# Neural-network predictions (not first-principles results)

crystal, symmetry, theory, valence-band Fröhlich constant
LaPO4, P21/c, ML-DFT-r2SCAN, 6
Li2Ga2Se3S, "C2, #5", ML-DFT-r2SCAN, 1.1
Sr2SnS5, P21212, ML-DFT-r2SCAN, 3
CaGaF5, "P21/c, #14", ML-DFT-r2SCAN, 19
Sr4Sn4PtO14, "P-1, #2", ML-DFT-r2SCAN, 5
LiCaMoO4Cl, "Pmc21, #26", ML-DFT-r2SCAN, 9
K2Ca2O3, "I213, #199", ML-DFT-r2SCAN, 9
SnP2O3S3, R3, ML-r2SCAN+rVV10 and r2SCAN, 3.2
BaCa5S6, C2/m, ML-r2SCAN+rVV10 and r2SCAN, 2.1
Na2Mo3Se4, "P-1, #2", ML-DFT-r2SCAN, 1.3
In4Ga6Ag10Se15O5, "P21, #4", ML-DFT-r2SCAN, 1.6
RbZn2(BO3)Cl2, "R32, #155", ML-DFT-r2SCAN, 8
TiZn2Ag4GeS8, "Pc, #7", ML-DFT-r2SCAN, 1.1
GeTa2O6, "Cc, #9", ML-DFT-r2SCAN, 4
Ba2CaTe3, "R3m, #160", ML-r2SCAN+rVV10 and r2SCAN, 1.7
CrWO6, "P42/mmc, #131", ML-DFT-r2SCAN, 3.0
FeScO2Te, P21/m, ML-DFT-r2SCAN, 1.1
Sb2O(SeO4)2, "P41212, #92", ML-DFT-r2SCAN, 7
Cs2K2ZnSbP, "P-1, #2", ML-r2SCAN+rVV10 and r2SCAN, 3
CaMgH4, "Cmc21, #36", ML-DFT-r2SCAN, 2.2
Sc3VO7, "P-1, #2", ML-DFT-r2SCAN, 4
Ag4Al3Ge3O12Br, "P-43n, #218", ML-DFT-r2SCAN, 10
GeSn2O6, "C2/c, #15", ML-DFT-r2SCAN, 6
Cd2InGaAg2Se6, "P-1, #2", ML-r2SCAN+rVV10 and r2SCAN, 1.0
BaReO4F, "C2/m, #12", ML-DFT-r2SCAN, 15
Cu2ZnSiSe2S2, "Fmm2, #42", ML-DFT-r2SCAN, 0.6
rhombohedral erbium oxyfluoride, -, ML-DFT-r2SCAN, 7
InSiCN, "Pbca, #61", ML-DFT-r2SCAN, 1.0
tellurium trioxide, "Pna21, #33", ML-DFT-r2SCAN, 5
Zn4TeS3, R3m, ML-r2SCAN+rVV10 and r2SCAN, 0.9
Na3ZrF7, "Cm, #8", ML-DFT-r2SCAN, 20
calcium pentafluoroaluminate, "C2/c, #15", ML-DFT-r2SCAN, 14